Estimated by a model fitted to DFT

compound, space group, case, theory, remark, result
silicon, -, complex of carbon in place of one silicon atom and magnesium substituting for silicon, estimated HSE06, -, binding energy (positive if they attract) (C_Si(0) + Mg_Si(-1) → C_Si–Mg_Si(-1)) 1.03 eV
diamond-cubic Ge, -, Cr_i defect next to the C_Ge substitutional defect, estimated HSE06, shallow levels aren't counted, transition level above valence band (+1/0) 0.49 eV
α-quartz SiO2, -, vacant O site beside Sc substituting for Si, ML-estimated HSE06, -, fixed-charge binding energy for Sc_Si(-1) + v_O(0) → Sc_Si–v_O(-1) 0.4 eV
monoclinic HfO2, P21/c, K_Hf-Ti_Hf pair, ML-estimated HSE06, shallow levels aren't counted, -3/-4 thermodynamic level (from VBM) 4.75 eV